Machine-learning estimates for materials that may not exist (not first-principles results)

formula & symmetry & case & functional & remark & result \\
\hline
orthorhombic V4FeCoNi2 & Fmm2 & - & ML-r2SCAN & - & vibrational free energy at 100 K 37 meV atom⁻¹ \\
Mn3Al17NiH2 & I4/mmm & - & ML-r2SCAN & - & net magnetization 0.00 μB per atom \\
triclinic CoIrSe6 & P-1 & - & ML-r2SCAN & - & 11 component of the elastic stiffness tensor in Voigt notation 110 GPa \\
tetragonal YMnRuSi2 & I-4m2 & - & ML-r2SCAN & - & 66 component of the elastic stiffness tensor in Voigt notation 111 GPa \\
hexagonal ZrNb2N2 & P6_3/mmc & - & ML-PBEsol & - & density of states at the Fermi level 0.37 per eV per atom \\
Sr4NiO5 & Cmcm & - & ML-r2SCAN & - & saturation magnetic polarisation Js 0.00 T \\
tetragonal Sr2BaCu2O4Cl2 & I4/mmm & - & ML-r2SCAN & - & conduction-band density-of-states effective mass 3 mₑ \\
tetragonal Mg29O28 & P4/mmm & - & ML-PBEsol & - & bandgap calculated with spin–orbit coupling (SOC) 0.0 eV \\
Pm2GdZnAsO4 & P21/c & (011) surface & ML-r2SCAN & 4f levels left out & predicted E_gap at the surface 1.1 eV \\
orthorhombic HgSn2Te2Se & Cmc2_1 & - & ML-r2SCAN+SOC & - & conduction band spin-splitting energy 41 meV \\
cubic Ba4Nb6O19 & I23 & - & ML-r2SCAN+SOC & - & valence-band linear Rashba/Dresselhaus spin-splitting coefficient 0.045 eV Å \\
tetragonal HfZrCu4Al2 & P4/mmm & - & ML-r2SCAN & - & imaginary part of the dielectric constant due to interband transitions at 0.75 eV 14 \\